* a-Hf₀.₃₈Fe₀.₂₉Se₀.₃₃: ML-r2SCAN+rVV10 (remark: a learned potential made the glass) formation energy E_f -0.63 eV/atom
* a-Ba₀.₆₉Ta₀.₃₁O₁.₄₇: ML-r2SCAN+rVV10 (remark: a learned potential made the glass) formation energy E_f -3.18 eV/atom
* a-Fe₀.₁₄C₀.₈₆ (mass density 2.653 g cm⁻³): ML-r2SCAN+rVV10 (remark: a learned potential made the glass) formation energy E_f 0.57 eV/atom
* a-Al₀.₅₈Zr₀.₃₂La₀.₁O₁.₆₆: ML-r2SCAN+rVV10 (remark: a learned potential made the glass) formation energy E_f -3.44 eV/atom
* a-Ta₀.₆₁In₀.₃₉O₂.₁₁: ML-r2SCAN+rVV10 (remark: a learned potential made the glass) formation energy E_f -2.67 eV/atom
* Cr₀.₉₁Ba₀.₀₉ metallic glass (mass density 3.262 g cm⁻³): ML-r2SCAN+rVV10 (remark: a learned potential made the glass) formation energy E_f 0.55 eV/atom
* a-Ge₀.₂₅Si₀.₃₆Se₀.₃₉: ML-r2SCAN+rVV10 (remark: a learned potential made the glass) formation energy E_f -0.10 eV/atom
* a-Ta₀.₆₉Al₀.₂Hf₀.₁₁O₂.₂₅: ML-r2SCAN+rVV10 (remark: a learned potential made the glass) formation energy E_f -3.12 eV/atom
* amorphous silicon yttrium oxynitride (Y/(Si+Y) = 0.35, N/(N+O) = 0.77): ML-r2SCAN+rVV10 (remark: a learned potential made the glass) formation energy E_f -1.81 eV/atom
* a-Si–Ti–O (29 at.% Si, 4.3 at.% Ti and 66.7 at.% O): ML-r2SCAN+rVV10 (remark: a learned potential made the glass) formation energy E_f -3.01 eV/atom
* a-Nb₀.₄₃Si₀.₃₁P₀.₂₆: ML-r2SCAN (remark: a learned potential made the glass) formation energy E_f -0.43 eV/atom
* La₀.₈₄Mo₀.₁₆ metallic glass: ML-r2SCAN (remark: a learned potential made the glass) formation energy E_f 0.12 eV/atom
* amorphous Ge73Bi16Si11 oxide: ML-r2SCAN+rVV10 (remark: a learned potential made the glass) formation energy E_f -1.80 eV/atom
* a-Nb₀.₅₂Si₀.₄₈O₂.₂₆: ML-r2SCAN+rVV10 (remark: a learned potential made the glass) formation energy E_f -2.89 eV/atom
* amorphous silicon aluminum zirconium oxynitride (Al/(Si+Al+Zr) = 0.26, Zr/(Si+Al+Zr) = 0.11, N/(N+O) = 0.31): ML-r2SCAN+rVV10 (remark: a learned potential made the glass) formation energy E_f -2.43 eV/atom
* a-Al₀.₄₉Si₀.₃₃Ca₀.₁₈O₁.₅₇: ML-r2SCAN+rVV10 (remark: a learned potential made the glass) formation energy E_f -3.18 eV/atom
* a-Zr₀.₇₆Y₀.₁₇Ti₀.₀₇O₁.₉₂: ML-r2SCAN+rVV10 (remark: a learned potential made the glass) formation energy E_f -3.69 eV/atom
* a-Ca₀.₈₈Sc₀.₁₂O₁.₀₆: ML-r2SCAN+rVV10 (remark: a learned potential made the glass) formation energy E_f -3.07 eV/atom
* a-W₀.₅₁Ta₀.₀₈B₀.₄₁: ML-r2SCAN (remark: a learned potential made the glass) formation energy E_f -0.02 eV/atom
* amorphous Hf54Sr23Zr15P8 oxide: ML-r2SCAN+rVV10 (remark: a learned potential made the glass) formation energy E_f -3.57 eV/atom
* a-Al₀.₆Si₀.₂Ta₀.₂O₁.₈: ML-r2SCAN+rVV10 (remark: a learned potential made the glass) formation energy E_f -3.10 eV/atom
* a-Zr₀.₅₂Si₀.₃₃Hf₀.₁₅O₂: ML-r2SCAN+rVV10 (remark: a learned potential made the glass) formation energy E_f -3.42 eV/atom
* a-Sb₀.₀₉B₀.₅₁Te₀.₃₁S₀.₀₉: ML-r2SCAN+rVV10 (remark: a learned potential made the glass) formation energy E_f -0.02 eV/atom
* a-B₀.₆₂Ge₀.₂₁Al₀.₁₇O₁.₆: ML-r2SCAN+rVV10 (remark: a learned potential made the glass) formation energy E_f -2.42 eV/atom